These calculated values have been blurred a little, so none is exact.

Based on approximate DFT-r2SCAN, the energy relative to the main interface site (as an interstitial, in the interior of Si) for the Ge/Si(111) heterojunction with H incorporated interstitially at the interface (1.95×10¹⁴/cm²) is estimated at about 0.07 eV.
Property: energy relative to the main interface site (in place of Si, in the interior of Si0.75Ge0.25); system: gallium substituted for germanium or silicon at the interface of Si0.75Ge0.25 grown on Si(001) (1.69×10¹⁴/cm²) (remark: the alloy is an ordered stand-in); approximate DFT-HSE06 value: -0.05 eV.
For the energy relative to the main interface site (in place of Al, in the interior of In0.5Al0.5P) for Mn in place of Al, Ga or In at the interface of In0.5Al0.5P on In0.5Ga0.5P(001) (1.55×10¹⁴ per cm²), the approximate DFT-HSE06 value is about 0.11 eV.
In the approximate DFT-r2SCAN description of magnesium substituted for germanium or silicon at the interface of Si0.75Ge0.25 grown on Si(110) (1.19×10¹⁴/cm²) (remark: another sort of site lies lower; the alloy is an ordered stand-in), the energy relative to the main interface site (in place of Ge, in the second atomic layer of Si0.75Ge0.25) is about 0.04 eV.
When Mn in place of Al, Ga or In at the interface of In0.5Al0.5As on In0.5Ga0.5As(001) (1.44×10¹⁴ per cm²) is treated with approximate DFT-r2SCAN, the energy relative to the main interface site (in place of Ga, in the interior of In0.5Ga0.5As) is 0.00 eV.
The energy relative to the main interface site (in place of Si, in the interior of Si) obtained with approximate DFT-HSE06 for C replacing Ge or Si at the interface between Ge and the Si(001) substrate (1.69×10¹⁴/cm²) is 0.05 eV.
With approximate DFT-r2SCAN, the energy relative to the main interface site (in place of Ga, in the fifth atomic layer of GaN) for Si substituting for Al or Ga at the AlN/GaN(0001) interface (2.85×10¹⁴/cm²) is -0.1 eV.
For Bi replacing As at the interface between Al0.25Ga0.75As and the GaAs(001) substrate (1.56×10¹⁴/cm²), the energy relative to the main interface site (in place of As, in the second atomic layer of GaAs) at the approximate DFT-r2SCAN level of theory is 0.0 eV.
The energy relative to the main interface site (as an interstitial, in the interface) that approximate DFT-r2SCAN assigns to Br_i at the GaP/Si(001) heterointerface (1.69×10¹⁴/cm²) is 0.06 eV.
